# Output of a DFT surrogate for possibly hypothetical materials

ML-r2SCAN meta-GGA run on double perovskite Ca2ScSbO6 finished: static εr = 17.8
ML-r²SCAN and HSE06 run on Na2CaO2 in #122 finished: static εr = 7.3
ML-r2SCAN meta-GGA run on Al6Te3Se8S4 in #2 finished: static εr = 13.5
ML-r²SCAN+U and HSE06 run on Ba3CrMn2O9 in P21 finished: static εr = 18.6
ML-HSE06 hybrid DFT run on calcium tellurate in #14 finished: static εr = 11.8
ML-r2SCAN meta-GGA run on MgHfGe3O9 in #148 finished: static εr = 14.6
ML-r²SCAN and r²SCAN+rVV10 run on Ba3InSe4I in #140 finished: static εr = 16.6
ML-r²SCAN+U and HSE06 run on Cs4Co3F10 in #2 finished: static εr = 7.2
ML-PBE0 run on La2Zr3Be6H6O18 in P42/ncm finished: static εr = 13.1
ML-r2SCAN meta-GGA run on Li2AlIn3Cu2Te8 in #3 finished: static εr = 10.7
ML-r²SCAN and r²SCAN+rVV10 run on C12H6N4 in P-1 finished: static εr = 3.91
ML-r2SCAN meta-GGA run on BiGaCr2S6 in #11 finished: static εr = 15.6
ML-r²SCAN+U and HSE06 run on NiPdAlF6 in C2/c finished: static εr = 5.06
ML-HSEsol run on Cd2MgAlSi2As5Se in #1 finished: static εr = 10.8
ML-r2SCAN meta-GGA run on AlHfSbO6 in P42nm finished: static εr = 14.5
ML-r2SCAN meta-GGA run on Ba2ScAlO5 in #8 finished: static εr = 18.0
ML-r2SCAN meta-GGA run on Ba3Ca3Se8O22 in #99 finished: static εr = 10.3
ML-r2SCAN meta-GGA run on Ra4Bi2O9 in #2 finished: static εr = 21.9
ML-r2SCAN meta-GGA run on Li2B2SeS3O16 in #11 finished: static εr = 5.88
ML-r2SCAN meta-GGA run on La3BiO4Se3 in #38 finished: static εr = 46.7
ML-HSE06 hybrid DFT run on Gd8W9S3O48 in #146 finished: static εr = 7.3
ML-r²SCAN and r²SCAN+rVV10 run on Al2GeTe2 in #11 finished: static εr = 10.1
ML-r²SCANh run on auric sulfide in #5 finished: static εr = 9.0
ML-HSEsol run on YAg16Ga7B8S32 in #82 finished: static εr = 9.1